Estimates, from a fitted model

ML-estimated E_g [eV]
FRuS 1.10
Ag2In2SnSe6 1.30
CdGa1.5In0.5S4 [I-4] 3.19
BaCu2HgSe4 1.19
N2PbSr [Pna21] 1.00
Na2O6Sn2Zn 3.53
AgHoSe3Sr 2.17
Cs0.03Rb3.97SnSb6 0.59